compound  space group  method  result
K2CuBr4  P4/mmm  ML-r²SCAN+rVV10  spacing of the two lowest conduction bands in the spin channel of the CBM 3.10 eV
Hf3Au3Al8  C2/m  ML-r²SCAN  mean sound speed 2.82 km s⁻¹